Estimated by a model fitted to DFT

{"compound": "alpha-Al2O3", "space_group": "R-3c", "system": "Ag_Al-Y_Al complex", "method": "ML-HSE06", "remark": "shallow levels aren't counted", "location of ε(+1/0) above the valence band edge [eV]": 0.55}
{"compound": "Hf0.5Zr0.5O2 in hafnia's polar orthorhombic form, with Hf and Zr in alternate (001) planes", "system": "interstitial Cu atom immediately neighbouring Sc occupying one Hf site", "method": "ML-estimated HSE06", "remark": "shallow levels aren't counted", "transition level above valence band (+2/+1) [eV]": 0.74}